According to ML-r2SCAN+U, orthorhombic copper aluminate in Imma has an effective mass of electrons of 8 mₑ.
At the ML-r2SCAN+rVV10 level, monoclinic CuS2Cl in P2_1/c shows an effective mass of electrons of 1.4 mₑ.
According to ML-r²SCAN, tetragonal lithium orthotantalate in I4/mmm has an effective mass of electrons of 0.5 mₑ.
According to ML-HSE06 with spin-orbit coupling where it matters, over all directions, rhombohedral SrZnOTe in R3m has an effective mass of electrons of 0.21 mₑ.
According to ML-r2SCAN+rVV10, monoclinic ZnIn2Te2S2 in C2 has an effective mass of electrons of 0.19 mₑ.
At the ML-r²SCAN level, orthorhombic scandium(III) sulfide in Pnma shows an effective mass of electrons of 0.7 mₑ.
At the ML-r2SCAN+rVV10 level, triclinic B3H22C28S2N3 in P-1 shows an effective mass of electrons of 6 mₑ.
According to ML-r2SCAN+rVV10, SrTeO4 in P21/c has an effective mass of electrons of 0.6 mₑ.
At the ML-r²SCAN level, PrCdAsO in P4/nmm shows an effective mass of electrons of 0.4 mₑ.
At the ML-r2SCAN+U+rVV10 level, trigonal InGaUCl6 in P-31c shows an effective mass of electrons of 27 mₑ.
At the ML-r2SCAN+rVV10 level, orthorhombic MgZn8Sn3S12 in Imm2 shows an effective mass of electrons of 0.5 mₑ.
At the ML-r2SCAN+rVV10 level, tetragonal LiAg2H9C9N6 in P-42_1c shows an effective mass of electrons of 1.9 mₑ.
At the ML-r2SCAN+rVV10 level, triclinic P16H14CdN3S4 in P-1 shows an effective mass of electrons of 4 mₑ.
According to ML-r2SCAN+rVV10, AlP2S8 in P-1 has an effective mass of electrons of 2.2 mₑ.
At the ML-r²SCAN level, triclinic Mg2CuSi4Hg3O14 in P-1 shows an effective mass of electrons of 1.8 mₑ.
According to ML-r2SCAN+rVV10, tetragonal Ag2ScGaSe4 in I-4 has an effective mass of electrons of 0.4 mₑ.